A fitted model's guesses for real and hypothetical materials (not simulated directly).

## orthorhombic Ba3Ca6Mn2GeN10 in P212121, orthorhombic
ML-r2SCAN results
θD: 390 K